None of the values below was calculated or measured; each is a machine-learned estimate of what the named method would yield. Some random noise has been added.

Here the segregation energy (dopant energy at the best interface site minus that inside the semiconductor) for an interface between YIr (relaxed from COD 1523282) and Si(001) containing the N interstitial (remark: an idealized interface) is given by ML-predicted r2SCAN as -2.52 eV.
ML-predicted r2SCAN | the As_Si substitutional defect at the plane of contact between Os and Si(110) (remark: an idealized interface) | interfacial dopant segregation energy | -0.56 eV
Note on Sb on the Si sublattice at the junction of NiGe and Si(001) (remark: an idealized interface): solute segregation energy (energy with the dopant at its preferred interface site less that with it in the semiconductor) with ML-predicted r2SCAN is about -0.4 eV.
For reference, the ML-predicted r2SCAN best-site segregation energy for substitutional B on the Si site where PdSn4 meets Si(110) (remark: an idealized interface) is -0.7 eV.
The ML-predicted r2SCAN result for the energy of segregation (dopant at the optimal interface site minus dopant in the semiconductor) of the Ga (α-gallium)/Si(111) interface with Sb on the Si sublattice (remark: an idealized interface) is -0.7 eV.
The ML-predicted r2SCAN dopant segregation energy (positive if the dopant prefers the semiconductor interior to every interface site) for IrSi on SiGe(110) with substitutional Te on the Si site at the interface (remark: an idealized interface) is about -2.0 eV.
ML-predicted r2SCAN predicts the minimum segregation energy (interface minus semiconductor interior, at the most favourable site) for a single Au interstitial at the junction of amorphous Ga0.7La0.3O1.5 and Si(001) (remark: an idealized interface; a learned potential made the glass) to be -1.04 eV.
The ML-predicted r2SCAN data give the interfacial dopant segregation energy for Mg substituting for Si at the plane of contact between Mo3Ga and Si(110) (remark: an idealized interface) as -3.36 eV.
For a single Bi atom replacing Si where HfRu meets Si(110) (remark: an idealized interface), the dopant segregation energy (best interface site relative to the semiconductor interior, negative if the interface is preferred) at the ML-predicted r2SCAN level of theory is -1.8 eV.
Next is the amorphous ScTaO4/SiGe(001) heterointerface hosting the Cr_i defect (remark: an idealized interface; a learned potential made the glass), where ML-predicted r2SCAN puts the best-site segregation energy at -2.2 eV.
Based on ML-predicted r2SCAN, the bulk-to-interface transfer energy (dopant energy at the best interface site minus that in the semiconductor) for one Co atom in an interstitial position where ZrGe2 meets SiGe(001) (remark: an idealized interface) is estimated at -2.6 eV.
For a single Al atom replacing Si at the buried interface of ScAg-covered Si(110) (remark: an idealized interface), the solute segregation energy (energy with the dopant at its preferred interface site less that with it in the semiconductor) at the ML-predicted r2SCAN level of theory is -0.9 eV.
Property: dopant segregation energy; system: interstitial Zr at the Ge(001) face beneath a layer of Sc (hcp) (remark: an idealized interface); ML-predicted r2SCAN value: -1.3 eV.
ML-predicted r2SCAN predicts the best-site segregation energy for interstitial Mo at the amorphous Al0.9Mg0.1O1.45/SiGe(001) interface (remark: an idealized interface; a learned potential made the glass) to be -0.1 eV.
Property: segregation energy per dopant atom; system: As at a site normally held by Si at the junction of Pb (fcc) and Si(111) (remark: an idealized interface); ML-predicted r2SCAN value: about -0.7 eV.
Turning to an interface between Yb and Si(111) containing the Mn_i defect (remark: an idealized interface), the ML-predicted r2SCAN best-site segregation energy amounts to about -1.7 eV.
This section concerns Ca (fcc) on SiGe(110) with the Cl_i defect at the interface (remark: an idealized interface), whose interfacial dopant segregation energy in ML-predicted r2SCAN is -5.9 eV.
